ML-r2SCAN+rVV10 gives tetragonal CsN3(110) grown on cubic BaO(100) an interface dipole of -0.57 eV.
ML-r2SCAN shifted to the HSE06 gap predicts that Nb2CuCdO6F (#119) has a birefringence at long wavelengths of 0.108.
ML-r2SCAN predicts that Fe3InPd2 intermetallic (#65) has a reflectance (450 nm) of 50.8 %.
ML-r2SCAN+rVV10 predicts that In2GeTe (I-42d) (at 300 K) has a frequency below which heat is carried (50%) of 28.3 cm-1.
ML-r2SCAN+U and HSE06 predicts that Fr2CsMg2F7 (francium cesium magnesium fluoride) (#139) has a highest polar longitudinal frequency of 478 cm-1.
ML-r2SCAN gives Ag5CrF8 (silver chromium fluoride) (#58) a distance to the next conduction band of its spin of 1.19 eV.
ML-r2SCAN predicts that PdRhP3 (palladium rhodium phosphide) (#148) has a colour CIELAB (L*) of 75.1.
ML-r2SCAN predicts that NiPd6Au5 intermetallic (#128) has a resistivity times mean free path along worst axis of 15.0 ×10⁻¹⁶ Ω m².
ML-r2SCAN predicts that Mo4CrFe3Si4 (molybdenum chromium iron silicide) (#6) has a largest atomic moment of 2.61 μB.
ML-r2SCAN predicts that Nb2V3Pt (P63/mmc) has a reflectance (650 nm) of 61.3 %.
ML-HSE06 predicts that Ca2V2O7 (P21/c) has a birefringence of 0.053.
ML-r2SCAN gives Zr12AuPd3 intermetallic (#123) an interband ε2 (2 eV) of 23.8.
ML-r2SCAN predicts that Ga3InP4 (I-42m) has a hole Frohlich coupling of 0.240.
ML-r2SCAN predicts that Hf3Fe2Ga intermetallic (#99) has a volume of 16.7 Å³/atom.
ML-HSE06 gives Cu2HgSnTe3O (Cm) a density of 6.80 g/cm³.
ML-r2SCAN+rVV10 predicts that ZnFSe3 (#36) (at a temperature of 300 K) has a lattice thermal conductivity (c) of 1.05 W/(m K).
ML-r2SCAN gives K2TcF6 (potassium technetium fluoride) (#164) a cohesive energy with spin-orbit coupling of 4.32 eV/atom.
ML-r2SCAN with HSE06 band edges gives Fe on Ce's site in CeHf3O8 (P-1) (remark: further charges may be stable) a transition level below conduction band (0/-1) of 2.87 eV.
ML-r2SCAN+U gives CaMg2CuF8 (P21/c) (at 300 K) a heat capacity weighted anharmonic linewidth percent of frequency of 3.54.
ML-r2SCAN predicts that AgIrPd2 intermetallic (#38) has a resistivity times mean free path along worst axis of 17.2 ×10⁻¹⁶ Ω m².
ML-r2SCAN+rVV10 shifted to the HSE06 gap predicts that BiBa3O3F3 (#62) has a refractive index at 589 nm (along c) of 1.85.
ML-r2SCAN predicts that the (2 1 0) facet of ZnHfN2 (zinc hafnium nitride) (#33) has a filled surface states above valence top of 0.462 eV.
ML-r2SCAN+rVV10 predicts that Ca2Cs12PICl10 (#166) has a vibrational free energy (600 K) of -262 meV/atom.
ML-r2SCAN+rVV10 gives ordered Sb2Te0.5S2.5 (#166) a density of 4.98 g/cm³.